Machine-learning estimates, not calculations

{"compound": "MgAu(110) on an InSb(110) substrate", "method": "surrogate r2SCAN+rVV10", "remark": "this method failed a lab check: work of separation", "work of separation [J/m²]": 1.11}
{"compound": "ZrGe(001) on a hexagonal GaN(10-10) substrate", "method": "surrogate r2SCAN+rVV10", "remark": "this method failed a lab check: work of separation", "work of separation [J/m²]": 1.82}